# Estimates from a network trained on simulations

Calculations on amorphous Ge39Sb10Se51 with ML-r²SCAN+D3 (remark: a learned potential made the glass) yield an energy of formation (E_form) of -0.12 eV atom⁻¹.
Calculations on melt-quenched amorphous Ga–Sr–La–O–N (31.1 at.% Ga, 11 at.% Sr, 3.7 at.% La, 36.9 at.% O and 17.4 at.% N) with ML-DFT (r2SCAN) (remark: a learned potential made the glass) yield an energy of formation (E_form) of -2.00 eV atom⁻¹.
With ML-r²SCAN+D3, we obtain for melt-quenched amorphous GaTeSe (atomic ratio Ga:Te:Se = 22:20:58) (remark: a learned potential made the glass) an energy of formation (E_form) of -0.26 eV atom⁻¹.
With ML-DFT (r2SCAN), we obtain for melt-quenched amorphous Al–Si–Ta–O–N (22.2 at.% Al, 16.6 at.% Si, 1.6 at.% Ta, 37.5 at.% O and 22 at.% N) (remark: a learned potential made the glass) an energy of formation (E_form) of -2.26 eV atom⁻¹.
Calculations on melt-quenched amorphous GeSbSeS (atomic ratio Ge:Sb:Se:S = 27:12:52:9) with ML-r²SCAN+D3 (remark: a learned potential made the glass) yield an energy of formation (E_form) of -0.19 eV atom⁻¹.
With ML-r²SCAN+D3, we obtain for melt-quenched amorphous GeSbSe (atomic ratio Ge:Sb:Se = 34:15:51) (remark: a learned potential made the glass) an energy of formation (E_form) of -0.12 eV atom⁻¹.
With ML-DFT (r2SCAN), we obtain for melt-quenched amorphous La–Si–Ti–O–N (20.4 at.% La, 13.2 at.% Si, 6.4 at.% Ti, 40.2 at.% O and 19.8 at.% N) (remark: a learned potential made the glass) an energy of formation (E_form) of -2.71 eV atom⁻¹.
Calculations on amorphous Ga27Ge5S59Te9 with ML-r²SCAN+D3 (remark: a learned potential made the glass) yield an energy of formation (E_form) of -0.45 eV atom⁻¹.
Calculations on melt-quenched amorphous Y–Si–Ta–O (14 at.% Y, 10.6 at.% Si, 9.5 at.% Ta and 65.9 at.% O) with ML-DFT (r2SCAN) (remark: a learned potential made the glass) yield an energy of formation (E_form) of -3.29 eV atom⁻¹.
Calculations on melt-quenched amorphous Si–Ti–Y–O–N (16.9 at.% Si, 14.6 at.% Ti, 6 at.% Y, 43.1 at.% O and 19.4 at.% N) with ML-DFT (r2SCAN) (remark: a learned potential made the glass) yield an energy of formation (E_form) of -2.48 eV atom⁻¹.
Calculations on melt-quenched amorphous Si–Sb–S (13 at.% Si, 5 at.% Sb and 82 at.% S) with ML-r²SCAN+D3 (remark: a learned potential made the glass) yield an energy of formation (E_form) of -0.21 eV atom⁻¹.
Calculations on amorphous Ta31Ge11S58 with ML-r²SCAN+D3 (remark: a learned potential made the glass) yield an energy of formation (E_form) of -1.07 eV atom⁻¹.
With ML-r²SCAN+D3, we obtain for melt-quenched amorphous GeSiSbSe (atomic ratio Ge:Si:Sb:Se = 23:12:26:39) (remark: a learned potential made the glass) an energy of formation (E_form) of -0.09 eV atom⁻¹.
Calculations on melt-quenched amorphous GeSiSbSe (atomic ratio Ge:Si:Sb:Se = 30:6:7:57) with ML-r²SCAN+D3 (remark: a learned potential made the glass) yield an energy of formation (E_form) of -0.21 eV atom⁻¹.
With ML-DFT (r2SCAN), we obtain for melt-quenched amorphous Si–La–Y–O (23.6 at.% Si, 8.8 at.% La, 2.8 at.% Y and 64.7 at.% O) (remark: a learned potential made the glass) an energy of formation (E_form) of -3.20 eV atom⁻¹.
With ML-r²SCAN+D3, we obtain for melt-quenched amorphous AsTeSe (atomic ratio As:Te:Se = 32:23:45) (remark: a learned potential made the glass) an energy of formation (E_form) of 0.03 eV atom⁻¹.
Calculations on melt-quenched amorphous AsSbS (atomic ratio As:Sb:S = 13:21:66) with ML-r²SCAN+D3 (remark: a learned potential made the glass) yield an energy of formation (E_form) of -0.11 eV atom⁻¹.
Calculations on melt-quenched amorphous InSbTeSe (atomic ratio In:Sb:Te:Se = 20:14:57:9) with ML-r²SCAN+D3 (remark: a learned potential made the glass) yield an energy of formation (E_form) of -0.21 eV atom⁻¹.
With ML-DFT (r2SCAN), we obtain for melt-quenched amorphous Si–Al–Y–O (24.3 at.% Si, 6.3 at.% Al, 4.6 at.% Y and 64.9 at.% O) (remark: a learned potential made the glass) an energy of formation (E_form) of -3.06 eV atom⁻¹.
With ML-DFT (r2SCAN), we obtain for melt-quenched amorphous Ta–Ti–Si–O (18.2 at.% Ta, 9.1 at.% Ti, 3 at.% Si and 69.7 at.% O) (remark: a learned potential made the glass) an energy of formation (E_form) of -2.83 eV atom⁻¹.
Calculations on melt-quenched amorphous Si–Ta–O–N (22.5 at.% Si, 11.6 at.% Ta, 50.1 at.% O and 15.8 at.% N) with ML-DFT (r2SCAN) (remark: a learned potential made the glass) yield an energy of formation (E_form) of -2.38 eV atom⁻¹.
With ML-DFT (r2SCAN), we obtain for amorphous Si58La33Ti9 oxynitride with 40% N (remark: a learned potential made the glass) an energy of formation (E_form) of -2.44 eV atom⁻¹.
Calculations on melt-quenched amorphous Al–Y–Si–O (14.1 at.% Al, 14.1 at.% Y, 9.9 at.% Si and 62 at.% O) with ML-DFT (r2SCAN) (remark: a learned potential made the glass) yield an energy of formation (E_form) of -3.35 eV atom⁻¹.
Calculations on amorphous Si84Ti12Cu4 oxynitride with 25% N with ML-DFT (r2SCAN) (remark: a learned potential made the glass) yield an energy of formation (E_form) of -2.36 eV atom⁻¹.